ML estimates for known or invented materials (not simulated directly).

WCsOBr4 (C2) was studied in ML-r2SCAN+U and PBEsol+U, where its electronic permittivity equals 4.24.

Ti3GeO8 (Imm2) was studied in ML-r2SCAN and r2SCAN+rVV10, where its electronic permittivity equals 5.63.

ScMnSiO5 (Pnnm) was studied in ML-HSE06, on the structure from r2SCAN+U, where its electronic permittivity equals 3.56.

Within ML-r2SCAN and r2SCAN+rVV10, BiZnSr2As (Cmc2_1) is found to have an electronic permittivity of 10.9.

Within ML-HSE06, on the structure from r2SCAN+U, ZrTiMoO6 (P1) is found to have an electronic permittivity of 5.77.

Sr2VFeO6 (C2/m) was studied in ML-r2SCAN+U and HSE06, where its electronic permittivity equals 5.82.

Ca9SiGe2N10 (P21/m) was studied in ML-r²SCAN, where its electronic permittivity equals 5.16.

VAlSr2O6 (Fm-3m) was studied in ML-r2SCAN and r2SCAN+rVV10, where its electronic permittivity equals 5.55.

Within ML-HSE, Ag3Hf4SrP5O23 (I-42d) is found to have an electronic permittivity of 3.17.

Bi2As4S3O15 (R-3) was studied in ML-r²SCAN, where its electronic permittivity equals 3.73.

Within ML-r²SCAN, MgCa3Na6P2N8 (Pm) is found to have an electronic permittivity by r2SCAN of 4.22.

Within ML-HSE, RbSiON (Pca2_1) is found to have an electronic permittivity of 3.01.

Within ML-r²SCAN, Tl4Zr3S14 (C2/c) is found to have an electronic permittivity by r2SCAN of 7.00.

Within ML-r²SCAN, Ca4Sr2Si3S12 (Pbcn) is found to have an electronic permittivity by r2SCAN of 4.60.

Within ML-HSE, RuYbMg2O6 (P2_1/c) is found to have an electronic permittivity of 4.88.

Within ML-r2SCAN and HSE06, UNa2O4 (Cmmm) is found to have an electronic permittivity of 3.11.